According to ML-r2SCAN+rVV10 with HSE06 band edges, the point defect Br_{Cl} in Cs5Nb2N4Cl9 in Immm (in the growth that favours it most) (remark: further charges may be stable) has a formation energy for E_F in the middle of the band gap of 0.32 eV.